Estimated by a model fitted to DFT

compound	functional	W_sep [J m-2]
film of CuAl(10-1) on Rh₂P(100)	ML-predicted r2SCAN+rVV10	4.93
film of HoHg(100) on Nb₅Ge₃(211)	ML-predicted r2SCAN+rVV10	3.15
film of SrMg(110) on β-W(110)	ML-predicted r2SCAN+rVV10	2.49
film of CuAu(101) on Ta₂N(11-2-1)	ML-predicted r2SCAN+rVV10	3.13